Within ML-r2SCAN and r2SCAN+rVV10, Tl4ScPu3S8 (R-3m) is found to have a static permittivity of 23.4.
RuNb(PO4)3 (P1) was studied in ML-r2SCAN and HSE06, where its static permittivity equals 10.1.
Within ML-r2SCAN, with HSE06's ε∞, InCrIO6 (Cmcm) is found to have a static permittivity of 12.5.
Within ML-r2SCAN meta-GGA, KLi3(NH2)4 (I-4) is found to have a static permittivity of 6.49.
Within ML-r2SCAN+U, with PBEsol+U's ε∞, LaCr3O6 (Pnma) is found to have a static permittivity of 15.0.
Within ML-r2SCAN and r2SCAN+rVV10, Rb2PbBi2S6 (P-3) is found to have a static permittivity of 21.9.
Sr2SiTe2S2 (Ama2) was studied in ML-r2SCAN and r2SCAN+rVV10, where its static permittivity equals 11.1.
Cs2MnCl4 (I4/mmm) was studied in ML-r2SCAN and r2SCAN+rVV10, where its static permittivity equals 6.6.
Within ML-r2SCAN meta-GGA, SrTa2Te6 (Pbam) is found to have a static permittivity of 25.8.
K3TbSi3O8(OH)2 (Pnma) was studied in ML-r2SCAN meta-GGA, where its static permittivity equals 7.0.
BaAg2GeTe3S (P1) was studied in ML-r2SCAN and r2SCAN+rVV10, where its static permittivity equals 14.5.
Cd8Be3O11 (Cc) was studied in ML-r2SCAN meta-GGA, where its static permittivity equals 12.0.
MnCdBi2F10 (R3m) was studied in ML-r2SCAN+U and HSE06, where its static permittivity equals 17.4.
Within ML-r2SCAN meta-GGA, Na2ZrF6 (C2/c) is found to have a static permittivity of 8.7.
MgN2O (Pmc21) was studied in ML-r2SCAN+rVV10 and PBEsol+U, where its static permittivity equals 5.23.
Ba3Al2N4 (R-3c) was studied in ML-r2SCAN meta-GGA, where its static permittivity equals 26.5.
Within ML-r2SCAN meta-GGA, RaGa2SiS6 (P1) is found to have a static permittivity of 11.8.
LaGd7O12 (C2/c) was studied in ML-HSE06 hybrid DFT, where its static permittivity equals 15.6.
Within ML-r2SCAN and r2SCAN+rVV10, Zn2S3 (P21) is found to have a static permittivity of 8.6.
Within ML-r2SCAN meta-GGA, V2O3(SeO4)2 (C2/c) is found to have a static permittivity of 12.4.
Within ML-r2SCANh, Sr4ZnAsO7 (C2/m) is found to have a static permittivity of 19.5.
BiAuS2 (R-3m) was studied in ML-r2SCAN and r2SCAN+rVV10, where its static permittivity equals 24.7.
Within ML-r2SCANh, RbHf6(CN2)2F21 (C2/m) is found to have a static permittivity of 7.1.
Within ML-r2SCANh, Na2C2SO8 (Cm) is found to have a static permittivity of 4.68.
Mo3Se2O4 (P3m1) was studied in ML-r2SCAN and r2SCAN+rVV10, where its static permittivity equals 12.4.
Within ML-r2SCAN meta-GGA, C6H7ClCoN2O3 (P21/c) is found to have a static permittivity of 4.69.
Te2NiO7 (Pmn21) was studied in ML-r2SCAN+D4, where its static permittivity equals 10.4.
Within ML-r2SCANh, C29H33BNO2P (P1) is found to have a static permittivity of 3.62.
CsRbZrP2 (P42/mcm) was studied in ML-r2SCAN+rVV10, where its static permittivity equals 13.8.
Within ML-GGA-PBEsol, Gd2TiO5 (P21/c) is found to have a static permittivity of 15.8.
Within ML-r2SCAN+rVV10, CdIn3AsSe4 (P1) is found to have a static permittivity of 10.8.
BaLi5Be4As2P3 (Pmna) was studied in ML-r2SCAN and r2SCAN+rVV10, where its static permittivity equals 14.7.